# ML estimates for materials that may not exist (not first-principles results)

| Formula | Method | Remark | Formation energy [eV/atom] |
|---|---|---|---|
| amorphous B44W43Fe13 | ML-r²SCAN | a learned potential made the glass | 0.03 |